However they are worded, all statements below give machine-learned estimates of the named method's results, not calculations or measurements. Some random noise has been added.

The value we adopt for the ML-HSE06 stepwise interstitial binding energy of a vacancy with two Be on neighbouring lattice sites in germanium after capturing interstitial Cu (remark: all defects neutral) is 2.50 eV.
According to ML-r2SCAN, the minimum segregation energy (interface minus semiconductor interior, at the most favourable site) for substitutional P at the junction of Zr3Ga2 and Si(001) (remark: an idealized interface) equals -1.01 eV.
The ML-r2SCAN prediction for the bulk-to-interface transfer energy (dopant energy at the best interface site minus that in the semiconductor) of the H interstitial at the interface of Ni3Ge on Si(001) (remark: an idealized interface) is about -0.9 eV.
System: Ru-ended RuSi(111) (caesium chloride structure) coated with Cu(111), with H at a coverage of 0.53 ML at the boundary (remark: this method has passed no lab check, and failed one on pairs that react); functional: ML-r2SCAN+rVV10; relaxed film-substrate work of separation: 2.6 J/m2.
As for a film of W(110) on YAlO3(010) (orthorhombic perovskite structure) with 0.50 ML of P at the interface (remark: not checked against measurements), the work of separation after relaxation with ML-r2SCAN comes out at 0.88 J/m2.
We consider a single Ti interstitial and substitutional Zn on the Ge site in adjacent positions in the Ge (Fd-3m) lattice, for which the ML-HSE06 pair binding energy (neutral charge states, negative if unbound) is 1.80 eV.
The ML-r2SCAN number for the work of separation (relaxed separated slabs minus the joined interface, per unit area, with the impurity on its preferred side) of Ga(010) in contact with FeSi-type CoSi(001) across an interface containing an amount of S equivalent to 0.62 ML (remark: not checked against measurements) is 1.03 J/m².
ML-r2SCAN predicts the work of separation for Ga(010) bonded to rutile-type TiO2(110) with Al at a dose of 1.0e15 cm^-2 in between (remark: not checked against measurements) to be 1.4 J/m2.
